Surrogate-model predictions

ML-estimated r²SCAN+rVV10 gives D03 Fe3Si(111) on a cubic K2PtCl6(110) substrate (remark: this method failed a lab check: work of separation) a work per unit area to separate the interface into two free surfaces of 1.6 J m⁻².
ML-estimated r²SCAN+rVV10 gives cubic NbC(100) on an orthorhombic Ag2BaSnS4(001) substrate (remark: this method failed a lab check: work of separation) a work per unit area to separate the interface into two free surfaces of 0.7 J m⁻².
ML-estimated r²SCAN+rVV10 predicts that P212121 BeO2H2(011) on P4/nmm CaHBr(001) has a work per unit area to separate the interface into two free surfaces of 0.2 J m⁻².
ML-estimated r²SCAN+rVV10 gives Fd-3m Si(100) on Fm-3m LaN(100) a work per unit area to separate the interface into two free surfaces of 3.3 J m⁻².
ML-estimated r²SCAN+rVV10 predicts that rhombohedral Sr3P2O8(0001) on a monoclinic Te2O5(001) substrate has a work per unit area to separate the interface into two free surfaces of 0.6 J m⁻².
ML-estimated r²SCAN+rVV10 gives Re(0001) on Li2SiO3(100) (lithium metasilicate structure) (remark: this method failed a lab check: a work of adhesion's change between two substrates) a reversible work per unit area to separate the interface into two free surfaces of 0.5 J m⁻².
ML-estimated r²SCAN+rVV10 gives TiSi2(021) (Cmcm) on a face-centered cubic Au(100) substrate a work per unit area to separate the interface into two free surfaces of 2.7 J m⁻².
ML-estimated r²SCAN+rVV10 gives the TiSi2(010) (C54 type)/Al(001) interface (remark: this method has passed no lab check, and failed one on pairs that react) a reversible work per unit area to separate the interface into two free surfaces of 2.6 J m⁻².
ML-estimated r²SCAN+rVV10 predicts that rhombohedral RbTmO2(10-11) on a chalcopyrite MgGeAs2(110) substrate has a work per unit area to separate the interface into two free surfaces of 0.7 J m⁻².
ML-estimated r²SCAN+rVV10 gives hexagonal Nb3Se4(10-10) on a trigonal Sm2O2S(0001) substrate (remark: this method failed a lab check: work of separation) a work per unit area to separate the interface into two free surfaces of 1.2 J m⁻².
ML-estimated r²SCAN+rVV10 predicts that cubic HfB12(111) on a cubic Laves phase YRh2(111) substrate has a work per unit area to separate the interface into two free surfaces of 5.6 J m⁻².
ML-estimated r²SCAN+rVV10 predicts that face-centered cubic Al(111) on a cubic ZrO2(111) substrate (remark: this method failed a lab check: work of separation) has a work per unit area to separate the interface into two free surfaces of 1 J m⁻².
ML-estimated r²SCAN+rVV10 gives cubic Laves phase YRh2(110) on a monoclinic HfSe3(001) substrate (remark: this method failed a lab check: work of separation) a work per unit area to separate the interface into two free surfaces of 2.1 J m⁻².
ML-estimated r²SCAN+rVV10 predicts that orthorhombic ZrGe2(021) on a marcasite-type NiSb2(110) substrate has a work per unit area to separate the interface into two free surfaces of 2 J m⁻².
ML-estimated r²SCAN+rVV10 predicts that rhombohedral NaLuS2(0001) on a trigonal SnSe2(0001) substrate has a work per unit area to separate the interface into two free surfaces of 0.4 J m⁻².
ML-estimated r²SCAN+rVV10 gives P-6m2 WC(10-10) on Pnma SrCaSi(001) (remark: this method failed a lab check: work of separation) a work per unit area to separate the interface into two free surfaces of 2.1 J m⁻².